Estimates from a network trained on simulations (not first-principles results):

Calculations on Cl in Ag at 600 K with ML-r2SCAN yield a free energy of segregation to grain boundaries of -0.49 eV.

With ML-r2SCAN, we obtain for the (210) FeNb₂B₂ surface (space group #127) a surface energy of 3.22 J/m².

With ML-r2SCAN, we obtain for the (100) surface of Ag3Sb (space group Pmmn) a work function of 4.52 eV.

Calculations on HgPb₂Ca₅Br₁₆ (space group #8) with ML-HSEsol yield an energy of formation of -1.69 eV per atom.

With ML-HSE06+D3, we obtain for Ti₂LaNaO₆ (space group #31) an estimated band gap of 3.87 eV.

Calculations on the cubic AlP (111)B/cubic CdSe (110) heterointerface with ML-r2SCAN+rVV10 with HSE06 band edges yield a valence offset (film less substrate) of 0.00 eV.

With ML-r2SCAN, quasi-harmonic to first order, we obtain for Al₂MgTe₄ (space group #63) a mean linear thermal expansion at 300 K by r2SCAN of 9.8 10⁻⁶/K.

With ML-HSE06, we obtain for ScMgBaF₇ (space group #63) an estimated band gap of 8.90 eV.

With ML-r2SCAN+rVV10, we obtain for BL SrHBr (remark: this method failed a lab check) a work of separation of 0.320 J/m².

With ML-HSE06, we obtain for the (110) KVS₂O₈ surface (space group #6) (from the bulk band edges) an ionization potential of 7.77 eV.

Calculations on H-phase Ti₂AlN (0001) on cubic LaAlO₃ (110) with ML-r2SCAN+rVV10 with HSE06 band edges (remark: this method failed a lab check) yield an electron barrier of 0.43 eV.

Calculations on ScGe on 4H-SiC(0001) with ML-r2SCAN yield an interface energy of 1.74 J/m².

Calculations on the La (111)–WO₃ (001) (monoclinic tungsten trioxide type) interface with ML-r2SCAN+rVV10 with HSE06 band edges yield an electron barrier of 0.05 eV.

Calculations on RhLiO₂ (space group #63) with ML-r2SCAN+U yield a shear modulus of 58 GPa.

With ML-r2SCAN, we obtain for Ag₄ScCa (space group #44) a shear modulus of 22.0 GPa.

Calculations on the (2-1-14) surface of LaSiTaO6 (space group P312) with ML-r2SCAN yield an ionization potential of 6.93 eV.